crystal  theory  remark  eWF [eV]
Tl$_{3}$Mg/amorphous SiO$_{2}$ interface  ML-DFT-r2SCAN  a learned potential made the glass; this method failed a lab check  3.59
Tc$_{3}$Si/amorphous ZrO$_{2}$ interface  ML-DFT-r2SCAN  a learned potential made the glass; this method failed a lab check  4.25
crystalline W$_{3}$Hf/amorphous Al$_{2}$O$_{3}$ interface, interfacial oxygen 4.5 nm⁻²  ML-DFT-r2SCAN  a learned potential made the glass; this method failed a lab check  4.18
crystalline Hf$_{3}$YC$_{4}$/amorphous Al$_{2}$O$_{3}$ interface  ML-DFT-r2SCAN  a learned potential made the glass; this method failed a lab check  3.65
Ir$_{3}$Zn/amorphous ZrO$_{2}$ interface  ML-DFT-r2SCAN  a learned potential made the glass; this method failed a lab check  4.53
largely disordered HfPt/amorphous HfSiO$_{4}$ interface  ML-DFT-r2SCAN  a learned potential made the glass; this method failed a lab check  4.01
crystalline Nb3TaC4 on amorphous Al2O3  ML-DFT-r2SCAN  a learned potential made the glass; this method failed a lab check  3.97
W$_{3}$Lu/amorphous SiO$_{2}$ interface  ML-DFT-r2SCAN  a learned potential made the glass; this method failed a lab check  3.56
Ni$_{3}$Re/amorphous HfO$_{2}$ interface  ML-DFT-r2SCAN  a learned potential made the glass; this method failed a lab check  4.28
crystalline RuZn/amorphous HfO$_{2}$ interface, interfacial oxygen 7 nm⁻²  ML-DFT-r2SCAN  a learned potential made the glass; this method failed a lab check  5.21
InOs/amorphous Al$_{2}$O$_{3}$ interface  ML-DFT-r2SCAN  a learned potential made the glass; this method failed a lab check  4.03
Be$_{3}$Pb/amorphous ZrO$_{2}$ interface  ML-DFT-r2SCAN  a learned potential made the glass; this method failed a lab check  3.67
crystalline Zr$_{3}$Pb/amorphous SiO$_{2}$ interface  ML-DFT-r2SCAN  a learned potential made the glass; this method failed a lab check  3.81
crystalline HfTi/amorphous HfO$_{2}$ interface  ML-DFT-r2SCAN  a learned potential made the glass; this method failed a lab check  3.59
W$_{3}$In/amorphous HfSiO$_{4}$ interface  ML-DFT-r2SCAN  a learned potential made the glass; this method failed a lab check  4.33
Ca3Ni on amorphous ZrO2  ML-DFT-r2SCAN  a learned potential made the glass; this method failed a lab check  3.55